Surrogate-model predictions

- α-quartz SiO2, Be substituting for Si and Br on the O sublattice on neighbouring sites: ML-estimated HSE06 binding energy at E_F = the conduction band's bottom -0.35 eV